Machine-learning estimates, not calculations

Au(111) on Al-ended Nb2AlC(0001) (211 MAX structure)
functional: ML-predicted r2SCAN+rVV10
remark: this method has passed no lab check, and failed one on pairs that react
W_sep: 3.4 J/m2

fcc Cu(100) grown on orthorhombic YF3(111)
functional: ML-predicted r2SCAN+rVV10
remark: this method failed a lab check: work of separation
W_sep: 0.6 J/m2

tetragonal WSi2(101) grown on hcp Os(10-11)
functional: ML-predicted r2SCAN+rVV10
W_sep: 5.3 J/m2

tetragonal AgYTe2(001) grown on triclinic HfZrO4(001) [baddeleyite (001)]
functional: ML-predicted r2SCAN+rVV10
W_sep: 1.1 J/m2

hexagonal TaS2(0001) grown on L12 CuAu3(110)
functional: ML-predicted r2SCAN+rVV10
W_sep: 1.3 J/m2

Pnnm InS(100) on I41/a BaWO4(001)
functional: ML-predicted r2SCAN+rVV10
W_sep: 0.3 J/m2

I4/mmm Sr3Ti2O7(001) on P42/mnm GeO2(100)
functional: ML-predicted r2SCAN+rVV10
W_sep: 0.6 J/m2

P42/mnm RuO2(100) on P63/mmc Ti3SiC2(10-12)
functional: ML-predicted r2SCAN+rVV10
W_sep: 4.5 J/m2

tetragonal TaO2(100) grown on cubic CdSe(111)A
functional: ML-predicted r2SCAN+rVV10
remark: this method failed a lab check: work of separation
W_sep: 1.1 J/m2

cubic BAs(110) grown on orthorhombic TlI(010)
functional: ML-predicted r2SCAN+rVV10
W_sep: 0.3 J/m2

β′-NbRu(101) grown on orthorhombic Sr3As4(010)
functional: ML-predicted r2SCAN+rVV10
remark: this method failed a lab check: work of separation
W_sep: 2.2 J/m2

tetragonal NbPd3(001) grown on D03 Fe3Si(100)
functional: ML-predicted r2SCAN+rVV10
W_sep: 5.6 J/m2

tetragonal Cu2CdGeSe4(001) grown on orthorhombic FeP2(101)
functional: ML-predicted r2SCAN+rVV10
W_sep: 1 J/m2

1T-PdTe2(0001) grown on cubic GaAs(111)B
functional: ML-predicted r2SCAN+rVV10
remark: this method failed a lab check: work of separation
W_sep: 0.7 J/m2

P63/mmc Mg(10-10) on R-3 CaSnO3(01-12)
functional: ML-predicted r2SCAN+rVV10
remark: this method failed a lab check: work of separation
W_sep: 1.8 J/m2

Im-3m Na(110) on R-3m RbLaSe2(0001)
functional: ML-predicted r2SCAN+rVV10
remark: this method failed a lab check: work of separation
W_sep: 0.4 J/m2

cubic YP(100) grown on α-Th(111)
functional: ML-predicted r2SCAN+rVV10
W_sep: 1.6 J/m2

Ca(001) on LiTaO3(10−10) (lithium niobate structure)
functional: ML-predicted r2SCAN+rVV10
remark: this method failed a lab check: a work of adhesion's change between two substrates
W_sep: 1.4 J/m2

orthorhombic MoP2(010) grown on hexagonal TaB2(10-11)
functional: ML-predicted r2SCAN+rVV10
W_sep: 1.5 J/m2

Hf(0001) on top of NiGe(011)
functional: ML-predicted r2SCAN+rVV10
remark: this method has passed no lab check, and failed one on pairs that react
W_sep: 3.9 J/m2

P4/mmm TiAlN2(001) [rock salt (100)] on Im-3m Mo(100)
functional: ML-predicted r2SCAN+rVV10
W_sep: 3.9 J/m2

cubic Ca3SnO(100) grown on rhombohedral Fe2O3(10-11)
functional: ML-predicted r2SCAN+rVV10
W_sep: 2.4 J/m2

α-Ga(100) grown on hexagonal NbN(10-11)
functional: ML-predicted r2SCAN+rVV10
W_sep: 2.9 J/m2

hexagonal Zr(0001) grown on B2 ErMg(100)
functional: ML-predicted r2SCAN+rVV10
W_sep: 2.6 J/m2